| Formula | Space group | Method | Remark | Predicted band gap [eV] |
|---|---|---|---|---|
| tantalum titanium molybdenum selenide TaTiMo2Se10 | I4mm, tetragonal | ML-HSE06 | - | 0.0 |
| Ge2 P6 Tl3 U1 | C2/m, monoclinic | ML-HSE06 | - | 0.6 |
| Bi2 Ca4 Cu1 Ni3 Sb6 | Cmcm, orthorhombic | ML-HSE06 | - | 0.0 |
| BeAl2ZnSbPSe6 | P-1 | ML-HSE06 | - | 2.0 |
| Ca15Mg10Sb4As6S10 | R-3m | ML-DD-r2SCANH with spin-orbit coupling | - | 1.8 |
| Li4Al3Te6F | R3 | ML-HSE06 | - | 3.3 |
| Ni2Hf3O8 | C2/m | ML-PBE0 | - | 5.4 |
| scandium gallium nitride Sc3GaN | Pm-3m, cubic | ML-HSE06 | - | 0.0 |
| lanthanum aluminum iridium oxide La2AlIrO6 | P2_1/c, monoclinic | ML-HSE06 | - | 3.5 |
| Ag1 As2 Ga1 Se7 Zn2 | Pmn2_1, orthorhombic | ML-GW (G0W0 from r2SCAN) | - | 2.2 |
| rubidium lithium calcium chloride Rb2LiCaCl5 | Cmc2_1, orthorhombic | ML-HSE06 | - | 6.5 |
| Au3 Pd2 Sb2 Sc5 Sn3 | Imm2, orthorhombic | ML-HSE06 | - | 0.3 |
| gallium bismuth selenide Ga2BiSe | I4_1/amd, tetragonal | ML-HSE06 | - | 0.0 |
| F3 K6 O1 | R-3c, rhombohedral | ML-HSE06 | - | 0.0 |
| Ag3HgBr3 | C2/m | ML-HSE06 | - | 1.9 |
| Ge3 N2 Sr9 | I-43m, cubic | ML-HSE06 | - | 0.5 |
| Cs4MgAu2 intermetallic | Pnma, orthorhombic | ML-HSE06 | - | 0.0 |
| Al6Te2H12OsRu3 | Cmcm | ML-HSE06 | - | 1.6 |
| KBa3Zr2VO10 | P4/mmm | ML-HSE06 | - | 2.3 |
| Ca2 O4 | C2/m, monoclinic | ML-HSE06 | - | 5.2 |
| CsKCeF6 | P-31c | ML-HSE06 | - | 5.6 |
| Ga3 I1 O16 Sc1 Ti2 V1 | C222, orthorhombic | ML-HSE06 | - | 3.2 |
| Cl8 F2 Pu1 Rb1 | P-1, triclinic | ML-HSE06 | - | 2.0 |
| Ag6 Na2 Rb3 S18 Sb3 | P3_221, trigonal | ML-HSE06 | - | 1.9 |
| NiGa2S4 | P-3m1 | ML-HSE06 | - | 2.1 |
| lanthanum neodymium tin oxide La3NdSn4O14 | R-3m, rhombohedral | ML-HSE06 | 4f levels left out | 4.5 |
| yttrium tantalum fluoride YTaF8 | C2/c, monoclinic | ML-HSE06 | - | 7.4 |
| Hg1 Mg1 S1 Se1 | R3, rhombohedral | ML-HSE06 | - | 1.8 |
| gadolinium hafnium niobium oxide GdHfNbO6 | Pna2_1, orthorhombic | ML-HSE06 | - | 5.3 |
| potassium lanthanum vanadium oxide KLaV2O7 | Amm2, orthorhombic | ML-DD-RSH-CAM with spin-orbit coupling | - | 6.3 |
| nickel iron aluminum oxide NiFeAlO4 | P4_122, tetragonal | ML-HSE06 | - | 3.2 |
| C10H12N8O4 | C2/c, monoclinic | ML-HSE06 | - | 4.2 |